Provenance: each value below was estimated by a machine-learned model emulating the named method, and none was calculated or measured. Some random noise has been added.

Q: What is the surrogate HSE06 defect binding energy (pair and separate parts all uncharged, positive means bound) for substitutional S on the O site directly beside Sn at a site normally held by Ti in anatase TiO2? A: 0.3 eV.
The value we adopt for the surrogate HSE06 neutral-pair binding energy (positive when the pair is more stable than its separate neutral parts) of the Zr_i defect adjacent to an extra Li atom between lattice sites in SnO (P4/nmm) is 0.58 eV.
In the case of a defect pair in α-Al2O3 with Ni substituting for Al next to the Ag_i defect, the binding energy (drop in energy from two distant neutral defects to one neutral pair) from surrogate HSE06 is about 1.8 eV.
Method: surrogate HSE06; property: pairwise binding energy; structure: a defect pair in bixbyite In2O3 with the Ta_In substitutional defect next to a single Sb atom replacing O (remark: all defects neutral); value: -0.2 eV.
The short answer is that the surrogate HSE06 association energy (energy released on pairing, with all species neutral) for the nearest-neighbour pair of Mn on the Al sublattice and substitutional Ru on the Al site in wurtzite AlN is 0.93 eV.
Question: For the O vacancy paired with the Ru-on-Sn substitution at nearest-neighbour distance in SnO2, what is the neutral complex binding energy in surrogate HSE06? Answer: 1.3 eV.
Applied to the 1NN complex of an interstitial Sc atom with the H interstitial in zinc-blende AlAs (remark: all defects neutral), surrogate HSE06 gives the pair binding energy as 2.0 eV.
The surrogate HSE06 prediction for the binding energy (drop in energy from two distant neutral defects to one neutral pair) of the Se-on-O substitution and a single Fe interstitial in adjacent positions in the polar orthorhombic HfO2 lattice is 0.30 eV.
In the surrogate HSE06 description of a single Ni interstitial directly beside the As_Ga substitutional defect in Ga2O3 (remark: all defects neutral), the defect-pair binding energy is about 1.18 eV.
The predicted pair binding strength (energy by which the neutral pair lies below its separate neutral constituents) for a pair of adjacent defects in tetragonal SrTiO3 comprising Zr substituting for Sr and La on the Ti sublattice, using surrogate HSE06, is 3.7 eV.
What does surrogate HSE06 give for the binding energy (cost of moving the two defects far apart, all species neutral) of substitutional B on the Cu site directly beside the S_i defect in cuprite Cu2O? 3.8 eV.
This section concerns substitutional Na on the Ti site adjacent to an extra Pt atom between lattice sites in TiO2 (I41/amd), whose neutral-state binding energy in surrogate HSE06 is about 4.3 eV.
